Within ML-DFT (r2SCAN), a-Si₀.₇₁Al₀.₂Ca₀.₀₉O₁.₈₁ (remark: a learned potential made the glass) is found to have a dielectric constant κ (static) of 5.14.
Ca2Cu6Ir7OsO24 (space group Imm2) was studied in ML-hybrid DFT (HSE06), where its predicted E_gap equals 0.06 eV.
Within ML-hybrid DFT (HSE06), Na₃AlTe₃ (001) (space group P2₁/c) (from the bulk band edges) is found to have an ionization potential (IP) of 5.07 eV.
Within ML-DFT (r2SCAN), Ra₂Sr₄Al₃Br₃O₉ (11-1) (space group Cc) is found to have a surface energy per unit area of 0.80 J m-2.